triclinic LuAl$_{17}$Sc$_{6}$O$_{36}$ in P1
functional: ML-r2SCANh
predicted band gap: 6.30 eV

largely disordered Zr$_{3}$Zn/a-ZrO$_{2}$ interface
functional: ML-r2SCAN meta-GGA
remark: a learned potential made the glass
unrelaxed work of separation: 4.16 J/m²